crystal & symmetry & system & functional & remark & ε(+/0) − E$_{v}$ [eV] \\
\hline
Cs4SnGe8 & Cm & Sb on Sn's site & ML-r2SCAN with HSE06 band edges & further charges may be stable & 1.22 \\
Zn2Sn2AsP3 & C2 & Sb on Sn's site & ML-r2SCAN with HSE06 band edges & further charges may be stable & 1.17 \\
Zn$_{2}$BiTaO$_{6}$ & C2/m, #12 & point defect Bi$_{\mathrm{Zn}}$ & ML-r2SCAN with HSE06 band edges & further charges may be stable & 3.17 \\
GdScO$_{3}$ & Ibca, #73 & point defect V$_{\mathrm{O}}$ & ML-DD-RSH-CAM & further charges may be stable & 5.07 \\
Sr2VN3 & Cmc21 & Sr on V's site & ML-HSE06 & further charges may be stable & 1.05 \\
Sc$_{4}$N$_{2}$Po$_{3}$ & C2/c, #15 & point defect V$_{\mathrm{Po}}$ & ML-DD-RSH-CAM & further charges may be stable & 0.93 \\
KAsSe$_{2}$ & Pbca, #61 & point defect V$_{\mathrm{Se}}$ & ML-DD-RSH-CAM & further charges may be stable & 0.95 \\
NaAsN2 & I-42d & O on N's site & ML-HSE06 & further charges may be stable & 2.63 \\
Cd$_{4}$Te$_{3}$S & Pmn2$_{1}$, #31 & point defect Fe$_{\mathrm{Cd}}$ & ML-HSE06 & further charges may be stable & 0.17 \\
Ca$_{3}$IrO$_{6}$ & R$\bar{3}$, #148 & point defect Mg$_{\mathrm{Ir}}$ & ML-HSE06 & further charges may be stable & 0.76 \\
SrMg$_{2}$N$_{2}$ & P$\bar{3}$m1, #164 & point defect O$_{\mathrm{N}}$ & ML-HSE06 & further charges may be stable & 2.97 \\
Al$_{2}$(CN$_{2}$)$_{3}$ & R$\bar{3}$c, #167 & point defect Mg$_{\mathrm{Al}}$ & ML-r2SCAN with HSE06 band edges & further charges may be stable & 0.50 \\
KGaSi & P$\bar{6}$m2, #187 & point defect Ba$_{\mathrm{K}}$ & ML-HSE06 & further charges may be stable & 0.57 \\
In$_{2}$O$_{3}$ & Ia$\bar{3}$, #206 & point defect Zr$_{\mathrm{In}}$ & ML-r2SCAN & further charges may be stable & 2.50 \\
AgVO$_{3}$ & Cm, #8 & point defect Sr$_{\mathrm{Ag}}$ & ML-r2SCAN with HSE06 band edges & further charges may be stable & 2.23 \\
CoAs$_{2}$ & P2$_{1}$/c, #14 & point defect Se$_{\mathrm{As}}$ & ML-r2SCAN with HSE06 band edges & further charges may be stable & 0.40 \\
GaN & F-43m & P on N's site & ML-r2SCAN with HSE06 band edges & further charges may be stable & 0.52 \\
Au$_{3}$NbTe$_{4}$ & P$\bar{4}$3m, #215 & point defect Cr$_{\mathrm{Nb}}$ & ML-HSE06 & further charges may be stable & 0.01 \\
Rb$_{5}$Y$_{2}$Tc$_{4}$O$_{13}$F & P2$_{1}$/m, #11 & point defect V$_{\mathrm{O}}$ & ML-DD-RSH-CAM & further charges may be stable & 2.08 \\
YVO$_{4}$ & Cmcm, #63 & point defect H$_{\mathrm{i}}$ & ML-HSE06 & further charges may be stable & 3.28 \\
Na$_{3}$Sn$_{2}$ClF$_{6}$ & R$\bar{3}$c, #167 & point defect Cr$_{\mathrm{Sn}}$ & ML-HSE06 & further charges may be stable & 1.51 \\
MgZn$_{2}$S$_{3}$ & Imm2, #44 & point defect Sc$_{\mathrm{Mg}}$ & ML-DD-RSH-CAM & further charges may be stable & 3.71 \\
SrCaSe$_{2}$ & P4/nmm, #129 & point defect Gd$_{\mathrm{Ca}}$ & ML-r2SCAN+rVV10 with HSE06 band edges & further charges may be stable; 4f levels left out & 2.98 \\
Mg2SnSiP4 & I-4 & P vacancy & ML-r2SCAN with HSE06 band edges & further charges may be stable & 1.19 \\
Ca$_{2}$NF & Fd$\bar{3}$m, #227 & point defect S$_{\mathrm{N}}$ & ML-HSE06 & further charges may be stable & 2.77 \\
AgCdPS$_{4}$ & Pna2$_{1}$, #33 & point defect S$_{\mathrm{Cd}}$ & ML-r2SCAN with HSE06 band edges & further charges may be stable & 0.42 \\
Ca3GeO & Pnma & Ge vacancy & ML-DD-RSH-CAM & further charges may be stable & 0.58 \\
BeGa2GeN4 & P3m1 & Be on N's site & ML-HSE06 & further charges may be stable & 2.04 \\
Ca4Nb2O9 & P-3c1 & interstitial Nb & ML-r2SCAN with HSE06 band edges & further charges may be stable & 4.29 \\
Sr2MgC6O6N6 & R-3 & O vacancy & ML-DD-RSH-CAM & further charges may be stable & 3.26 \\
BiInSe3 & Cmc21 & Bi vacancy & ML-HSE06 & further charges may be stable & 0.52 \\
VSi$_{31}$O$_{64}$ & C2, #5 & point defect Vac$_{\mathrm{Si}}$ & ML-r2SCAN with HSE06 band edges & further charges may be stable & 0.75 \\